# ML estimates for possibly hypothetical materials

Task: estimate the ML-r2SCAN+rVV10 result for amorphous Si89N11 at 2.224 g/cm³ (remark: a learned potential made the glass).
Answer: elastic modulus (E) 114 GPa

Q: What does ML-r²SCAN give for amorphous Co55Cr25B20 (remark: a learned potential made the glass; the modulus is about 15% above a fully relaxed glass's)?
A: The elastic modulus (E) is 174 GPa.

Q: What does ML-r²SCAN give for amorphous Fe43B30P17W10 (remark: a learned potential made the glass; the modulus is about 15% above a fully relaxed glass's)?
A: The elastic modulus (E) is 191 GPa.

Q: What does ML-r2SCAN+rVV10 give for a-Ge35Te22Se43 (at.%) (remark: a learned potential made the glass)?
A: The elastic modulus (E) is 20 GPa.